Approximate values from a learned model for materials that may not exist (not calculations)

Q: What does ML-r2SCAN+rVV10 give for PdCoTe6 [R-3, #148]?
A: The current spin polarisation P is 14 %.

Task: estimate the ML-r²SCAN result for CuNi2Sb [P4/mmm, #123].
Answer: stiffness matrix element C13 140 GPa